Estimates, from a fitted model

ML-estimated bulk modulus [gigapascals]
strontium magnesium tantalate, 148
Sm2Hf2O7, 175
Mg5As4, 50
Tb0.2Gd0.8, 37.1
TiGeS2O9, 36.0
YSbO4, 158
Ca(NiSb3)4 (Im-3), 82
Gd2Ce2O7, 166